| Crystal | Space group | Case | Theory | Remark | Result |
|---|---|---|---|---|---|
| Ba5Se4Te | Immm | Se_i defect, in the growth that favours it most | ML-r²SCAN+rVV10 with HSE06 band edges | further charges may be stable | formation energy (E_F = E_g/2) 1.24 eV |
| a-Ta–Pb–O (23.6 at.% Ta, 8.7 at.% Pb and 67.7 at.% O) | - | - | ML-r²SCAN+rVV10 | a learned potential made the glass | material density 7.86 g/cc |
| a-Si–La–Ti–O (17.4 at.% Si, 12.8 at.% La, 5.3 at.% Ti and 64.5 at.% O) | - | - | ML-r²SCAN with HSE06's shift | a learned potential made the glass; this method failed a lab check | estimated E_g (Tauc) 4.62 eV |
| CeCuZn7Co15S32 | R3m | (11-20) surface | ML-DFT-r2SCAN | - | ionization potential 5.42 eV |
| a-Zr–Sr–O (28.6 at.% Zr, 7.1 at.% Sr and 64.3 at.% O) | - | - | ML-r²SCAN+rVV10 | a learned potential made the glass | material density 5.20 g/cc |
| Ca3In4Co5As4O24 | P1 | - | ML-DFT-HSE06 | - | estimated bandgap energy 2.79 eV |
| amorphous Zr54Fe46 oxynitride with 29% N | - | - | ML-r²SCAN with HSE06's shift | a learned potential made the glass; this method failed a lab check | estimated E_g (Tauc) 3.24 eV |
| LaY2Mg | Amm2 | - | ML-PBEsol+SOC | - | electrical resistivity at 300 K 139 micro-ohm cm |
| cubic MgAl2O4(111)/monoclinic Y2MoO6(010) heterointerface | - | - | ML-r²SCAN+rVV10 with HSE06 band edges | - | VBO (MgAl2O4 relative to Y2MoO6) 0.01 eV |
| KCdAsO4 | R-3 | - | ML-DFT-r2SCAN | - | G-modulus 22.3 GPa |
| Rb2In5PtAuO8 | P21/c | temperature: 300 | ML-r²SCAN+rVV10 | - | mean κ_lat at 300 K with no phonon–isotope scattering (r2SCAN phonon BTE) 3.5 W/(m·K) |
| Sc3Cu3Sb4 | I-43d | Sc vacancy hopping, ion charge: 2, path: the easiest | ML-r²SCAN+rVV10 on a learned potential's paths | - | diffusion barrier 1.62 eV |
| interface of β-(Al0.375Ga0.625)2O3 with β-(In0.25Ga0.75)2O3 (substrate: β-Ga2O3(001)) | - | - | an ML model of a dielectric-dependent hybrid+SOC | this method failed a lab check | VBO (β-Al0.75Ga1.25O3 relative to β-In0.5Ga1.5O3) -0.18 eV |
| trigonal Se(10-10)/orthorhombic LaScO3(001) | - | - | ML-r²SCAN+rVV10 | this method failed a lab check | interface separation energy 0.52 J/m^2 |
| HfZrMoCu | F-43m | (100) surface | ML-DFT-r2SCAN | - | ΔE_Cl* (r2SCAN) -2.80 eV |
| Rh | Fm-3m | dilute Mo solute | ML-DFT-r2SCAN | - | solution energy relative to the elemental solute -1.04 eV |
| GdYNb2SiO7 | Cmmm | - | ML-DFT-r2SCAN | - | bulk elastic modulus 180 GPa |
| Bi2NiSiS6 | Pnma | - | ML-r²SCAN+rVV10 | - | enthalpy of formation -0.52 eV/atom |
| amorphous Fe41B30In18Mn11 | - | - | ML-DFT-r2SCAN | a learned potential made the glass | formation energy per atom 0.13 eV/atom |
| Ba5ZrGaAg10Ge6 | P63/mmc | (21-30) surface | ML-RPBE | - | CO adsorption energy using the revised PBE functional of Hammer, Hansen and Nørskov -0.93 eV |
| Li4La3U6Fe5N16 | Pm | - | ML-DFT-r2SCAN | - | G-modulus 78 GPa |
| bilayer TiNbS4 | - | - | ML-r²SCAN+rVV10 | this method failed a lab check | separation work 0.349 J/m^2 |
| a-Nb–Zr–Al–O (20.1 at.% Nb, 7.6 at.% Zr, 2.7 at.% Al and 69.6 at.% O) | - | - | ML-r²SCAN+rVV10 | a learned potential made the glass | material density 4.54 g/cc |
| Cmcm BaPdS2(110) on Pnma LaYO3(100) | - | - | ML-r²SCAN+rVV10 | this method failed a lab check | interface separation energy 0.70 J/m^2 |
| Al4In3Ga3N10 | P2 | - | ML-DFT-r2SCAN | without LO-TO splitting | ω_max(Γ) 749 1/cm |
| W(110) on La2O3(0001) | - | - | ML-r²SCAN+rVV10 | this method failed a lab check | work of interfacial separation per unit area 1.62 J/m^2 |
| LaInAg6 | P4/mmm | - | ML-DFT-r2SCAN | - | estimated bandgap energy 0.00 eV |
| bilayer ZrTiS4 | - | - | ML-r²SCAN+rVV10 | this method failed a lab check | separation work 0.296 J/m^2 |
| Ta5V12Pt12Rh10 | Cmcm | - | ML-DFT-r2SCAN | - | bulk elastic modulus 246 GPa |
| a-Bi–Si–Ta–Al–O (25.4 at.% Bi, 8.6 at.% Si, 2.2 at.% Ta, 1.1 at.% Al and 62.6 at.% O) | - | - | ML-DFT-r2SCAN | a learned potential made the glass | ε(0) 20.9 |
| (201)-oriented Cs3KGd4O8 surface | P-1 | - | ML-DFT-r2SCAN | - | surface formation energy 0.49 J/m^2 |
| Zr4Co4Si7 | I4/mmm | - | ML-DFT-r2SCAN | without LO-TO splitting | ω_max(Γ) 469 1/cm |